{"formula": "monoclinic Y₆Zn₂S", "sg": "P2₁/c", "xc": "ML-r2SCAN meta-GGA", "plasma frequency [eV]": 1.34}
{"formula": "bilayer Ga2Te5", "xc": "ML-r²SCAN+rVV10", "remark": "this method failed a lab check", "work of separation [J/m²]": 0.280}
{"formula": "monoclinic PbSnSe₃", "sg": "P2₁/m", "case": "T = 300 K", "xc": "ML-r²SCAN+rVV10", "isotopically pure lattice thermal conductivity [W/(m K)]": 1.36}
{"formula": "triclinic SrSb₂O₂F₈", "sg": "P-1", "xc": "ML-r²SCAN and r²SCAN+rVV10", "electronic permittivity": 2.43}
{"formula": "La₂₁.₂B₁₈.₈O₆₀ glass", "xc": "ML-r²SCAN+rVV10", "remark": "a learned potential made the glass", "formation energy [eV/atom]": -3.32}
{"formula": "trigonal BaCd₂CaSi₂O₈", "sg": "P-3m1", "xc": "ML-HSE06 with spin-orbit coupling where it matters, over all directions", "electron effective mass [electron masses]": 0.43}
{"formula": "crystalline MoAlC₂/HfSiO₄ gate stack", "xc": "ML-r2SCAN meta-GGA", "remark": "a learned potential made the glass; this method failed a lab check", "effective work function [eV]": 4.07}
{"formula": "rhombohedral V₆Mn₅Ga", "sg": "R-3", "xc": "ML-r2SCAN meta-GGA", "formation energy [eV per atom]": -0.20}
{"formula": "cubic YPt₃(110)/rhombohedral CaCN₂(01-12) interface", "xc": "ML-r²SCAN+rVV10 with HSE06 band edges", "remark": "this method failed a lab check", "electron barrier [eV]": 2.64}
{"formula": "CoAl5(BO3)6", "sg": "Cmcm", "xc": "ML-r2SCAN meta-GGA", "bulk modulus [GPa]": 237}
{"formula": "Sr₃₁.₆Si₁₂.₃O₅₆.₁ glass", "xc": "ML-r2SCAN meta-GGA", "remark": "a learned potential made the glass", "formation energy [eV/atom]": -3.13}
{"formula": "orthorhombic Y₃BiO₆", "sg": "Cmc2₁", "xc": "ML-r²SCAN+rVV10", "electron effective mass [electron masses]": 1.46}